Machine-learning estimates, not calculations

{"compound": "Pna2_1 BeSiN2(010) covered by R-3c GaF3(10-14)", "method": "ML-predicted r2SCAN+rVV10", "work per unit area to separate the interface into two free surfaces [J m-2]": 2.43}
{"compound": "P6_3/mmc Mg(0001) covered by Pm-3m YZn(100)", "method": "ML-predicted r2SCAN+rVV10", "work per unit area to separate the interface into two free surfaces [J m-2]": 1.84}
{"compound": "R-3m TlBiS2(10-11) covered by P-3m1 BaMg2As2(0001)", "method": "ML-predicted r2SCAN+rVV10", "work per unit area to separate the interface into two free surfaces [J m-2]": 0.64}
{"compound": "Fm-3m RbF(100) on F-43m VFeSb(110)", "method": "ML-predicted r2SCAN+rVV10", "work per unit area to separate the interface into two free surfaces [J m-2]": 0.55}
{"compound": "R-3 Ba2BiSbO6(11-20) covered by F-43m NbRuSb(110)", "method": "ML-predicted r2SCAN+rVV10", "work per unit area to separate the interface into two free surfaces [J m-2]": 2.23}
{"compound": "Fm-3m PbSe(110) covered by P6_3/mmc BN(0001)", "method": "ML-predicted r2SCAN+rVV10", "work per unit area to separate the interface into two free surfaces [J m-2]": 0.33}
{"compound": "Fd-3m LaPt2(100) on I4/mcm Ta2Ni(211)", "method": "ML-predicted r2SCAN+rVV10", "work per unit area to separate the interface into two free surfaces [J m-2]": 3.71}
{"compound": "P4_2/nmc ZrO2(001) covered by Pm-3m VRh3(100)", "method": "ML-predicted r2SCAN+rVV10", "remark": "this method failed a lab check: work of separation", "work per unit area to separate the interface into two free surfaces [J m-2]": 2.69}
{"compound": "Ca(111) on SrMoO4(001) (scheelite structure)", "method": "ML-predicted r2SCAN+rVV10", "remark": "this method failed a lab check: a work of adhesion's change between two substrates", "reversible work per unit area to separate the interface into two free surfaces [J m-2]": 1.27}
{"compound": "P312 SrGeTeO6(11-22) covered by P-3m1 Ni2In3(0001)", "method": "ML-predicted r2SCAN+rVV10", "remark": "this method failed a lab check: work of separation", "work per unit area to separate the interface into two free surfaces [J m-2]": 1.56}
{"compound": "Pm-3m FeNi3(110) covered by F-43m NiMnSb(100)", "method": "ML-predicted r2SCAN+rVV10", "work per unit area to separate the interface into two free surfaces [J m-2]": 3.69}
{"compound": "P-3m1 AgScSe2(10-10) covered by Pm-3m Ni3Ge(110)", "method": "ML-predicted r2SCAN+rVV10", "remark": "this method failed a lab check: work of separation", "work per unit area to separate the interface into two free surfaces [J m-2]": 2.26}
{"compound": "F-43m InAs(100) covered by Fm-3m NaCl(100)", "method": "ML-predicted r2SCAN+rVV10", "work per unit area to separate the interface into two free surfaces [J m-2]": 0.25}
{"compound": "Pm-3m ErMg(110) on Fd-3m YRh2(110)", "method": "ML-predicted r2SCAN+rVV10", "work per unit area to separate the interface into two free surfaces [J m-2]": 3.46}
{"compound": "P63/mmc Ta2AlC(0001) on Im-3m Li(110)", "method": "ML-predicted r2SCAN+rVV10", "work per unit area to separate the interface into two free surfaces [J m-2]": 2.47}
{"compound": "Ibam SiSe2(010) covered by Pm-3m YPt3(100)", "method": "ML-predicted r2SCAN+rVV10", "remark": "this method failed a lab check: work of separation", "work per unit area to separate the interface into two free surfaces [J m-2]": 1.83}